Estimates, from a fitted model

For each compound: ML-estimated atomic volume Ω [Å³]; ML-estimated Debye temperature [K]; ML-estimated bulk modulus [GPa]; ML-estimated thermal conductivity κ [W/(cm K)]; ML-estimated enthalpy of formation ΔH_f [eV/at.]
RbAsO2F2, 17.02 229 22.8 0.0143 -2.1
As₄BaBi₆O₂₀, 14.59 285 74 0.0138 -1.6
Ir₀.₈Ni₀.₂Te₂, 23.5 214 86 0.078 -0.31
KErWNiO6, 12.15 408 139 0.0229 -2.5
B₅H₉Si₃S₂O₁₀, 12.42 333 16.4 0.0307 -1.6
Na₆Te₄S₃O₂₀, 14.03 313 35.0 0.0118 -1.7
Ca₃Sr₂P₂H₄CO₁₄, 11.60 443 69 0.0124 -2.6
CuH₆C₃N₂Br₄Te, 16.78 175 12.0 0.0142 -0.15